# Surrogate-model predictions for possibly hypothetical materials (not simulated directly)

ML-r²SCAN run on Ru3Sb on amorphous SiO2 (remark: a learned potential made the glass; this method failed a lab check) finished: effective workfunction Φ_eff = 4.46 eV
ML-r²SCAN run on crystalline ScTa on a-Al2O3 (remark: a learned potential made the glass; this method failed a lab check) finished: effective workfunction Φ_eff = 3.52 eV
ML-r²SCAN run on MoTa on a-ZrO2 (remark: a learned potential made the glass; this method failed a lab check) finished: effective workfunction Φ_eff = 3.97 eV
ML-r²SCAN run on crystalline Ti3Mo on a-HfO2 (remark: a learned potential made the glass; this method failed a lab check) finished: effective workfunction Φ_eff = 3.64 eV
ML-r²SCAN run on MoTl on a-SiO2 (remark: a learned potential made the glass; this method failed a lab check) finished: effective workfunction Φ_eff = 3.86 eV
ML-r²SCAN run on crystalline Sc3Zr on amorphous ZrO2 (remark: a learned potential made the glass; this method failed a lab check) finished: effective workfunction Φ_eff = 3.48 eV
ML-r²SCAN run on crystalline WRu on amorphous ZrO2 with 4.5 O/nm² between them (remark: a learned potential made the glass; this method failed a lab check) finished: effective workfunction Φ_eff = 4.50 eV
ML-r²SCAN run on Re3Ni on a-SiO2 (remark: a learned potential made the glass; this method failed a lab check) finished: effective workfunction Φ_eff = 4.34 eV
ML-r²SCAN run on HfLu on amorphous ZrO2 with 4.5 O/nm² between them (remark: a learned potential made the glass; this method failed a lab check) finished: effective workfunction Φ_eff = 3.48 eV
ML-r²SCAN run on Cr3Nb on a-Al2O3, interfacial oxygen 4.5 nm⁻² (remark: a learned potential made the glass; this method failed a lab check) finished: effective workfunction Φ_eff = 4.35 eV
ML-r²SCAN run on AuTi on a-SiO2 (remark: a learned potential made the glass; this method failed a lab check) finished: effective workfunction Φ_eff = 4.13 eV
ML-r²SCAN run on crystalline Zr3WN4 on a-Al2O3, interfacial oxygen 4.5 nm⁻² (remark: a learned potential made the glass; this method failed a lab check) finished: effective workfunction Φ_eff = 4.48 eV
ML-r²SCAN run on crystalline W3Ir on amorphous Al2O3 with 2 O/nm² between them (remark: a learned potential made the glass; this method failed a lab check) finished: effective workfunction Φ_eff = 4.60 eV
ML-r²SCAN run on Pt3Ni on a-ZrO2 (remark: a learned potential made the glass; this method failed a lab check) finished: effective workfunction Φ_eff = 4.99 eV
ML-r²SCAN run on crystalline ZrSrN2 on a-SiO2 (remark: a learned potential made the glass; this method failed a lab check) finished: effective workfunction Φ_eff = 3.29 eV
ML-r²SCAN run on Ru3Mg on a-Al2O3 (remark: a learned potential made the glass; this method failed a lab check) finished: effective workfunction Φ_eff = 3.60 eV
ML-r²SCAN run on TcRe on amorphous ZrO2 (remark: a learned potential made the glass; this method failed a lab check) finished: effective workfunction Φ_eff = 4.22 eV
ML-r²SCAN run on Ag3Al on amorphous HfO2 (remark: a learned potential made the glass; this method failed a lab check) finished: effective workfunction Φ_eff = 3.76 eV
ML-r²SCAN run on crystalline NbTaN2 on a-ZrO2, interfacial oxygen 2 nm⁻² (remark: a learned potential made the glass; this method failed a lab check) finished: effective workfunction Φ_eff = 4.03 eV
ML-r²SCAN run on Ag3Hf on a-SiO2 (remark: a learned potential made the glass; this method failed a lab check) finished: effective workfunction Φ_eff = 3.89 eV
ML-r²SCAN run on crystalline Ta3NbC4 on a-HfO2 (remark: a learned potential made the glass; this method failed a lab check) finished: effective workfunction Φ_eff = 3.95 eV
ML-r²SCAN run on LaIr on amorphous ZrO2 (remark: a learned potential made the glass; this method failed a lab check) finished: effective workfunction Φ_eff = 3.58 eV
ML-r²SCAN run on crystalline Ru3Zr on a-Al2O3, interfacial oxygen 2 nm⁻² (remark: a learned potential made the glass; this method failed a lab check) finished: effective workfunction Φ_eff = 4.33 eV
ML-r²SCAN run on crystalline Cu3Mo on a-ZrO2 (remark: a learned potential made the glass; this method failed a lab check) finished: effective workfunction Φ_eff = 4.05 eV